Surrogate-model predictions

estimated r2SCAN+rVV10 predicts that orthorhombic Pd7Se4(100)/tetragonal WO3(001) (remark: this method failed a lab check: work of separation) has a work of interfacial separation of 0.6 J m-2. estimated r2SCAN+rVV10 gives cubic LuMg(100)/tetragonal Zr2Ni(110) a work of interfacial separation of 3 J m-2. estimated r2SCAN+rVV10 gives cubic ZnTe(110)/cubic ZnAl2O4(100) a work of interfacial separation of 1 J m-2. estimated r2SCAN+rVV10 predicts that bct In(110)/tetragonal Mo5Ge3(110) has a work of interfacial separation of 2.3 J m-2. estimated r2SCAN+rVV10 gives hexagonal Cr2AlC(0001)/hexagonal Ta2AlC(0001) a work of interfacial separation of 6.1 J m-2. estimated r2SCAN+rVV10 gives Ir(111)/KCl(110) (rock salt structure) (remark: this method failed a lab check: a work of adhesion's change between two substrates) a work of separation (WoS) of 0.5 J m-2. estimated r2SCAN+rVV10 predicts that I-4 ZnIn2Te4(100) on Fd-3m Si(100) has a work of interfacial separation of 1.1 J m-2. estimated r2SCAN+rVV10 predicts that Ag(111)/MoSi2(101) (molybdenum disilicide structure) (remark: this method has passed no lab check, and failed one on pairs that react) has a work of separation (WoS) of 2.3 J m-2.